Machine-learning estimates for known or invented materials

| compound | space group | functional | result |
|---|---|---|---|
| cesium silver selenide (CsAg2Se2) | I4/mmm, No. 139 | ML-DFT-r2SCAN | bulk modulus K 31 GPa |
| Ba3InSb2O9 | P-3m1, No. 164 | ML-DFT-r2SCAN | modulus of rigidity 85 GPa |
| Ni3SF | P6_3/mmc, No. 194 | ML-r²SCAN+rVV10 | E_form -0.6 eV atom⁻¹ |
| KIn(SeO4)2 | R-3, No. 148 | ML-DFT-HSE06 | predicted E_gap 5.0 eV |